# Output of a DFT surrogate for known or invented materials

formula & symmetry & system & method & remark & result \\
\hline
amorphous magnesium yttrium titanium oxide (Mg$_{0.43}$Y$_{0.3}$Ti$_{0.27}$O$_{1.42}$) & - & - & ML-DFT (r2SCAN) & a learned potential made the glass & formation energy -3.2 eV/atom \\
Ti$_5$Mn$_2$Ru$_8$Sn$_2$Si$_3$ & No. 8 & - & ML-r2SCAN+rVV10 & - & predicted band gap 0.0 eV \\
Ba$_4$LaTiNb$_3$O$_{15}$ & No. 156 & - & ML-DFT (r2SCAN) & - & hole mass 4 m_e \\
SrGe contact on CdSe (10$\bar{1}$0) & - & - & ML-DFT (r2SCAN) & - & interface energy -1.5 J/m² \\
ZrS$_3$ monolayer on a Cd (10$\bar{1}$0) electrode & - & - & ML-r2SCAN+rVV10 with HSE06 band edges & this method failed a lab check & electron barrier 0.0 eV \\
crystalline Ta$_3$ZrN$_4$ on top of a-HfO$_2$, with 2 interfacial O atoms per nm² & - & - & ML-DFT (r2SCAN) & a learned potential made the glass; this method failed a lab check & effective work function 5.0 eV \\
K$_2$U$_3$NbO$_{12}$ & No. 12 & - & ML-r2SCAN+U & - & electron effective mass 24 m_e \\
Re$_2$MnB$_2$ (10$\bar{1}$2) & No. 164 & - & ML-DFT (r2SCAN) & - & surface energy 3.0 J/m2 \\
Lu$_2$IrB$_6$ & No. 55 & - & ML-DFT (r2SCAN) & - & shear modulus 183 GPa \\
Al$_{0.25}$Ga$_{0.75}$P/ZnS$_{0.125}$Se$_{0.875}$, pseudomorphic on GaAs(001) & - & - & ML-HSE06 + spin-orbit coupling & this method failed a lab check & electron barrier from the first layer into the second 0.1 eV \\
ScCu$_4$ZnGa$_2$ & No. 166 & - & ML-r2SCAN, from the Fermi surface & - & mean plasma frequency 5.9 eV \\
amorphous aluminum strontium lithium oxide (Al$_{0.5}$Sr$_{0.3}$Li$_{0.2}$O$_{1.15}$) & - & - & ML-r2SCAN+rVV10 & a learned potential made the glass & Young's modulus 81 GPa \\
Sc$_4$AsSe$_2$ & No. 63 & - & ML-r2SCAN+rVV10 & - & shear modulus 42 GPa \\
U2Fe6P3Pt2 & Pnma & Fe and P on each other's sites, charge: 0 & ML-DFT (r2SCAN) & - & energy to exchange two nearby atoms 1.7 eV \\
Si$_{0.75}$Ge$_{0.25}$/Si$_{0.8125}$Ge$_{0.1875}$, pseudomorphic on Si$_{0.75}$Ge$_{0.25}$(001) & - & - & ML-HSE06 + spin-orbit coupling & this method failed a lab check & hole barrier from the first layer into the second 0.0 eV \\
C$_2$H$_3$ICu$_2$N$_4$S & No. 15 & - & ML-r2SCAN+rVV10 & - & electron effective mass 4 m_e \\
amorphous Ni56Y31Ir13 oxide & - & - & ML-r2SCAN+rVV10 & a learned potential made the glass & formation energy -2.3 eV/atom \\
β-Al$_{0.75}$In$_{0.25}$GaO$_3$/β-Al$_{1.5}$Ga$_{0.5}$O$_3$, pseudomorphic on β-AlIn$_{0.25}$Ga$_{0.75}$O$_3$($\bar{2}$01) & - & - & an ML model of a dielectric-dependent hybrid + spin-orbit coupling & this method failed a lab check & electron barrier from the first layer into the second 0.7 eV \\
BeZrN$_2$ & No. 156 & - & ML-HSE06+D3 & - & predicted band gap 3.1 eV \\
CuSe$_2$ (010) grown on Sr$_3$SiO$_5$ (100) & - & - & ML-r2SCAN+rVV10 & this method failed a lab check & work of separation 0.6 J/m² \\
a-(Te$_{0.42}$Zr$_{0.32}$Ti$_{0.26}$)O$_2$ & - & - & ML-r2SCAN with HSE06's shift & a learned potential made the glass; this method failed a lab check & predicted Tauc gap 3.8 eV \\
calcium metagermanate (CaGeO$_3$) & No. 62 & migration of the oxygen vacancy, ion charge: -2, path: the easiest & ML-HSE06 on a learned potential's paths & - & migration barrier 0.7 eV \\
ScAgZnSn & Pmmm & - & ML-DFT (r2SCAN) & - & plasma frequency 5.4 eV \\
Y$_2$O$_3$ (110)/cubic CdS (110) heterointerface & - & - & ML-r2SCAN+rVV10 with HSE06 band edges & - & valence offset (film less substrate) -1.0 eV \\
caesium cadmium triiodide (CsCdI$_3$) & No. 160 & - & ML-r2SCAN and r2SCAN+rVV10 & - & electronic permittivity 4.1 \\
a-Se-Ni-Ga (43 at.% Ni and 9 at.% Ga, balance Se) & - & - & ML-r2SCAN+rVV10 & a learned potential made the glass & Young's modulus 43 GPa \\
a-Si-Ta-O (cation ratio Si:Ta = 81:19) & - & - & ML-DFT (r2SCAN) & a learned potential made the glass & formation energy -2.9 eV/atom \\
In$_{0.5625}$Al$_{0.4375}$As/InP, pseudomorphic on GaAs(001) & - & - & ML-HSE06 + spin-orbit coupling & this method failed a lab check & hole barrier from the first layer into the second 0.3 eV \\
Zn5In2Ga9 & I222 & - & ML-DFT (r2SCAN) & - & resistivity at 300 K 23 μΩ cm \\
RhSn contact on GaN (0001) & - & - & ML-r2SCAN with HSE06 band edges & this method failed a lab check & electron barrier 0.8 eV \\
ScAl$_3$ contact on InP (001) & - & - & ML-DFT (r2SCAN) & - & interface energy 0.3 J/m² \\
UCr$_2$O$_6$ & No. 12 & - & ML-DFT (r2SCAN) & - & electronic permittivity by r2SCAN 6.6 \\